A fitted model's guesses (not calculations)

We ran ML-r²SCAN on the (010) surface of LaPu2N4 in Cmc21 (from the bulk band edges) and found that its ionization energy is 3.15 eV.
When a palladium-on-oxygen substitution (PdO) in Ba2CoTaO6 in Fm-3m is calculated with ML-r2SCAN with HSE06 band edges (remark: further charges may be stable), the transition level above valence band (0/-1) is 2.69 eV.
When the Rb2BaSe2 (211) surface in Ibam is calculated with ML-r2SCAN+rVV10, the surface energy is 0.34 J/m2.
When the CdTe/CdSe heterojunction on a (110) MgS substrate is calculated with ML-HSE06 + SOC (remark: this method failed a lab check), the electron barrier from the first layer into the second is -0.33 eV.
We ran ML-r²SCAN on the CaZrTiN3 (11-20) surface in P3m1 and found that its surface energy is 1.54 J/m2.
When the β-(InxGa1−x)2O3 (x = 0.125)/β-AlInxGa1−xO3 (x = 0.25) heterojunction on a (010) β-Ga2O3 substrate is calculated with an ML model of a dielectric-dependent hybrid + SOC (remark: this method failed a lab check), the electron barrier from the first layer into the second is 0.86 eV.
We ran ML-r2SCAN+rVV10 on amorphous Ga58In29Sn8Zn5 oxide (remark: a learned potential made the glass) and found that its formation energy is -1.90 eV/atom.
We ran ML-HSE on a titanium-on-aluminum substitution (TiAl) in Al4SnO7 in Pmn21 (remark: further charges may be stable) and found that its transition level above valence band (+1/0) is 2.93 eV.
When the LuPd(100) [Pm-3m]/AuSn(0001) [P63/mmc] interface is calculated with ML-r2SCAN+rVV10 (remark: this method failed a lab check), the work of separation is 3.01 J/m².
We ran ML-r²SCAN on the (100) surface of Mo3Si2 in P4/mbm and found that its work function is 4.17 eV.
When a zirconium-on-niobium substitution (ZrNb) in niobium iron antimonide half-Heusler is calculated with an ML model of the study of a defect (r2SCAN+rVV10, against HSE06's band edges) (remark: further charges may be stable), the defect's formation energy in mid-gap, under the growth that favours it is 0.21 eV.
We ran ML-r²SCAN on Sr3Zn2Sn3 in Cmcm and found that its energy of formation is -0.60 eV/atom.
We ran ML-r2SCAN+rVV10 on melt-quenched amorphous NbON (30.7 at.% Nb, 54 at.% O and 15.2 at.% N) (remark: a learned potential made the glass) and found that its density is 4.68 g/cm³.
We ran ML-r2SCAN+rVV10 on KCd2InS4 in I-42m and found that its mean linear thermal expansion at 300 K is 9.6 ppm/K.
We ran ML-r2SCAN+rVV10 on S2H8V2F6ZnNO in Cmcm and found that its mean electron mass is 5.5 m_e.
We ran ML-r2SCAN+U on Sr2CeMg4O8 in Cmmm and found that its energy of formation is -3.05 eV/atom.